{"compound": "hexagonal Y3CuGeSe7", "space_group": "P6_3, #173", "system": "Mg incorporated on the Cu sublattice (Mg_Cu)", "method": "ML-r²SCAN with HSE06 band edges", "remark": "further charges may be stable", "(1+/0) thermodynamic transition level above the valence band edge [eV]": 2.08}
{"compound": "monoclinic Ni2WO4", "space_group": "C2/c, #15", "system": "F incorporated on the O sublattice (F_O)", "method": "ML-HSE", "remark": "further charges may be stable", "(1+/0) thermodynamic transition level above the valence band edge [eV]": 1.02}
{"compound": "rhombohedral RhSiSe3", "space_group": "R-3, #148", "system": "I incorporated on the Se sublattice (I_Se)", "method": "ML-DD-RSH-CAM", "remark": "further charges may be stable", "(1+/0) thermodynamic transition level above the valence band edge [eV]": 1.29}
{"compound": "rhombohedral ZnInGaO4", "space_group": "R3m, #160", "system": "Hf incorporated on the In sublattice (Hf_In)", "method": "ML-r²SCAN with HSE06 band edges", "remark": "further charges may be stable", "(1+/0) thermodynamic transition level above the valence band edge [eV]": 2.99}
{"compound": "tetragonal Be2TeS", "space_group": "I-42d, #122", "system": "Si incorporated on the Be sublattice (Si_Be)", "method": "ML-r²SCAN with HSE06 band edges", "remark": "further charges may be stable", "(1+/0) thermodynamic transition level above the valence band edge [eV]": 1.81}
{"compound": "tetragonal SrZrO3", "space_group": "I4/mcm, #140", "system": "O-site vacancy (V_O)", "method": "ML-HSE", "remark": "further charges may be stable", "(1+/0) thermodynamic transition level above the valence band edge [eV]": 4.51}
{"compound": "monoclinic KLi3Si4O10", "space_group": "C2/m, #12", "system": "Eu incorporated on the Li sublattice (Eu_Li)", "method": "ML-r²SCAN with HSE06 band edges", "remark": "further charges may be stable", "(1+/0) thermodynamic transition level above the valence band edge [eV]": 5.77}
{"compound": "rhombohedral KDyS2", "space_group": "R-3m, #166", "system": "Mn incorporated on the Dy sublattice (Mn_Dy)", "method": "ML-r²SCAN+rVV10 with HSE06 band edges", "remark": "further charges may be stable; 4f levels left out", "(1+/0) thermodynamic transition level above the valence band edge [eV]": 0.79}
{"compound": "BaCaO2", "space_group": "Cmcm", "system": "N on O's site", "method": "ML-HSE", "remark": "further charges may be stable", "(1+/0) thermodynamic transition level above the valence band edge [eV]": 1.05}
{"compound": "monoclinic AuZnPO4", "space_group": "P2_1/c, #14", "system": "Au self-interstitial (Au_i)", "method": "ML-DD-RSH-CAM", "remark": "further charges may be stable", "(1+/0) thermodynamic transition level above the valence band edge [eV]": 3.03}
{"compound": "orthorhombic Y2Mo3O12", "space_group": "Pba2, #32", "system": "interstitial H atom (H_i)", "method": "ML-r²SCAN with HSE06 band edges", "remark": "further charges may be stable", "(1+/0) thermodynamic transition level above the valence band edge [eV]": 4.04}
{"compound": "tetragonal Cu2MgSiTe4", "space_group": "I-42m, #121", "system": "F incorporated on the Te sublattice (F_Te)", "method": "ML-HSE", "remark": "further charges may be stable", "(1+/0) thermodynamic transition level above the valence band edge [eV]": 0.80}
{"compound": "tetragonal NaLi3SiO4", "space_group": "I4_1/a, #88", "system": "N incorporated on the O sublattice (N_O)", "method": "ML-r²SCAN with HSE06 band edges", "remark": "further charges may be stable", "(1+/0) thermodynamic transition level above the valence band edge [eV]": 1.52}
{"compound": "orthorhombic Mg2GeS4", "space_group": "Pnma, #62", "system": "Co incorporated on the Ge sublattice (Co_Ge)", "method": "ML-r²SCAN with HSE06 band edges", "remark": "further charges may be stable", "(1+/0) thermodynamic transition level above the valence band edge [eV]": 0.75}
{"compound": "Al4Si13O32", "space_group": "P1", "system": "Si on Al's site", "method": "ML-DD-RSH-CAM", "remark": "further charges may be stable", "(1+/0) thermodynamic transition level above the valence band edge [eV]": 7.50}
{"compound": "orthorhombic TlVO(SO4)2", "space_group": "P2_12_12_1, #19", "system": "Br incorporated on the O sublattice (Br_O)", "method": "ML-HSE", "remark": "further charges may be stable", "(1+/0) thermodynamic transition level above the valence band edge [eV]": 1.51}
{"compound": "orthorhombic Lu2W3O12", "space_group": "Amm2, #38", "system": "O-site vacancy (V_O)", "method": "ML-HSE", "remark": "further charges may be stable", "(1+/0) thermodynamic transition level above the valence band edge [eV]": 3.83}
{"compound": "cubic K2LiScF6", "space_group": "Fm-3m, #225", "system": "Li self-interstitial (Li_i)", "method": "ML-r²SCAN with HSE06 band edges", "remark": "further charges may be stable", "(1+/0) thermodynamic transition level above the valence band edge [eV]": 8.13}
{"compound": "tetragonal Ca3SiO5", "space_group": "I4/mcm, #140", "system": "Ca self-interstitial (Ca_i)", "method": "ML-r²SCAN with HSE06 band edges", "remark": "further charges may be stable", "(1+/0) thermodynamic transition level above the valence band edge [eV]": 5.07}
{"compound": "tetragonal CdZnS2", "space_group": "P-4m2, #115", "system": "In incorporated on the Cd sublattice (In_Cd)", "method": "ML-r²SCAN with HSE06 band edges", "remark": "further charges may be stable", "(1+/0) thermodynamic transition level above the valence band edge [eV]": 2.52}
{"compound": "BaSmGa3O7", "space_group": "Cmm2", "system": "Ga vacancy", "method": "ML-r²SCAN with HSE06 band edges", "remark": "further charges may be stable; 4f levels left out", "(1+/0) thermodynamic transition level above the valence band edge [eV]": 1.84}
{"compound": "triclinic Zr2Sn4Te2WO21", "space_group": "P-1, #2", "system": "F incorporated on the O sublattice (F_O)", "method": "ML-r²SCAN with HSE06 band edges", "remark": "further charges may be stable", "(1+/0) thermodynamic transition level above the valence band edge [eV]": 3.12}
{"compound": "orthorhombic BPO4", "space_group": "I222, #23", "system": "Si incorporated on the B sublattice (Si_B)", "method": "ML-HSE", "remark": "further charges may be stable", "(1+/0) thermodynamic transition level above the valence band edge [eV]": 6.51}
{"compound": "trigonal LiMgScCu3F12", "space_group": "P3m1, #156", "system": "Mg-site vacancy (V_Mg)", "method": "ML-DD-RSH-CAM", "remark": "further charges may be stable", "(1+/0) thermodynamic transition level above the valence band edge [eV]": 2.56}
{"compound": "tetragonal KTlIn2Se4", "space_group": "P4/mcc, #124", "system": "K-site vacancy (V_K)", "method": "ML-HSE", "remark": "further charges may be stable", "(1+/0) thermodynamic transition level above the valence band edge [eV]": 0.10}
{"compound": "trigonal DyLuO2S", "space_group": "P3m1, #156", "system": "Cr incorporated on the Dy sublattice (Cr_Dy)", "method": "ML-r²SCAN with HSE06 band edges", "remark": "further charges may be stable; 4f levels left out", "(1+/0) thermodynamic transition level above the valence band edge [eV]": 1.07}
{"compound": "monoclinic RhSnS", "space_group": "P2_1/c, #14", "system": "interstitial Co atom (Co_i)", "method": "ML-HSE", "remark": "further charges may be stable", "(1+/0) thermodynamic transition level above the valence band edge [eV]": 0.34}
{"compound": "tetragonal LiSCN", "space_group": "P-4, #81", "system": "S antisite on the N site (S_N)", "method": "ML-r²SCAN with HSE06 band edges", "remark": "further charges may be stable", "(1+/0) thermodynamic transition level above the valence band edge [eV]": 2.15}
{"compound": "monoclinic GeAsSe", "space_group": "C2/m, #12", "system": "I incorporated on the Se sublattice (I_Se)", "method": "ML-HSE", "remark": "further charges may be stable", "(1+/0) thermodynamic transition level above the valence band edge [eV]": 0.78}
{"compound": "orthorhombic YB₃O₆", "space_group": "Ibam", "system": "substitutional manganese impurity at the yttrium site", "method": "ML-r²SCAN with HSE06 band edges", "remark": "further charges may be stable", "(1+/0) thermodynamic transition level above the valence band edge [eV]": 0.92}
{"compound": "orthorhombic Gd2NbO5", "space_group": "Pnma, #62", "system": "Gd self-interstitial (Gd_i)", "method": "ML-r²SCAN with HSE06 band edges", "remark": "further charges may be stable", "(1+/0) thermodynamic transition level above the valence band edge [eV]": 1.47}
{"compound": "AuRe3S4Cl2", "space_group": "P-1", "system": "S vacancy", "method": "ML-r²SCAN+rVV10 with HSE06 band edges", "remark": "further charges may be stable", "(1+/0) thermodynamic transition level above the valence band edge [eV]": 0.27}